compound, space group, case, functional, remark, result
GeSiS4, "I-4, no. 82", Cr atom occupying a Ge lattice site (Cr_Ge), "an ML model of the study of a defect (r²SCAN, against HSE06's band edges, with one trapped carrier's self-interaction removed)", further charges may be stable, defect formation energy at mid-gap under the most favorable growth conditions 1.27 eV
Cs3PaS4, "Cmmm, no. 65", -, ML-HSE06, -, estimated VBM–CBM gap 2.48 eV
P63/mmc Be(0001) on C2/c ZnSiO3(110), -, -, ML-r²SCAN+rVV10 with HSE06 band edges, this method failed a lab check, electron barrier height 1.66 eV
AlPtSe3, "R-3, no. 148", -, ML-HSE06, -, estimated VBM–CBM gap 0.96 eV
Cu2ZnTiS4, "P-42m, no. 111", -, ML-r2SCAN, -, modulus of elasticity in shear 24.8 GPa
Zr3Ge2C2, R-3m, -, ML-r2SCAN, -, bulk modulus B_0 151 GPa
C10H8Cl2O3, Cc, -, ML-r²SCAN+rVV10, -, modulus of elasticity in shear 5.5 GPa
"Tl electrode on a-HfO2, interfacial oxygen 4.5 nm⁻²", -, -, ML-r2SCAN, a learned potential made the glass, unrelaxed W_sep 2.32 J/m^2
V6CuTe6 homobilayer, -, -, ML-r²SCAN+rVV10, this method failed a lab check, interlayer separation energy 0.359 J/m^2
amorphous B77Cu23 oxynitride with 77% N, -, -, ML-r²SCAN with HSE06's shift, a learned potential made the glass; this method failed a lab check, estimated optical band gap E_g from the Tauc plot 3.88 eV
V(100) contact on Hg3S2Cl2(100), -, -, ML-r²SCAN+rVV10 with HSE06 band edges, this method failed a lab check, electron barrier height 0.58 eV
"non-crystalline AlON (44.4 at.% Al, 33.3 at.% O and 22.2 at.% N)", -, -, ML-HSE06, a learned potential made the glass, estimated E_g (with band tails) 3.73 eV